| formula | symmetry | theory | remark | result |
|---|---|---|---|---|
| cubic Co2MnSi (111)/hexagonal AcBr3 (10-11) interface | - | ML-r²SCAN+rVV10 with HSE06 band edges | this method failed a lab check | electron injection barrier 1.44 eV |
| BaAgZn2 | R32, no. 155 | ML-DFT-r2SCAN | - | average linear thermal expansivity at T = 300 K 18.6 ×10⁻⁶ K⁻¹ |